Surrogate-model predictions

## SiC (F-43m), migration of interstitial Mg, 3C, charge +2
estimated r2SCAN results
rate-limiting migration barrier: 2.37 eV

## TiO2 (I41/amd), F migration by the interstitial mechanism, anatase, charge -1
ML-predicted HSE06 results
hopping barrier for long-range diffusion: 0.56 eV